Estimates, from a fitted model

For each compound: ML-estimated melting point T_m [K]; ML-estimated shear modulus [GPa]
Rb2TiI6: 760 5.7
YIrSb: 2000 57
Lu6Ta2Nb3Pd10: 1700 45.8
gadolinium diboride: 2300 127
B2PSb: 1700 117
SrNi5: 1500 56
CsFe5Sn2: 1300 28.9
Sc6Al16Ni7: 1600 75
LuCdC2: 1700 58
Cl2O5: 240 7.2
Li3H5Pd: 770 26.4
CeTi: 1200 18.1
MgS2: 1300 38.6
HfAu: 2100 69
RbBeI3: 670 5.7
Yb2PbCl8: 870 12.1
vanadium(V) chloride: 320 5.7
Eu2Ge2O7: 1800 51
GaScHgS4: 1300 23.2
Ga2Te3Cd3Se3: 1100 16.9
CsSbO3 [#148]: 1500 25.2
NaRuBr4: 590 6.4
Sc1.88In0.12O3: 2500 85
trifluoramine: 77 2.87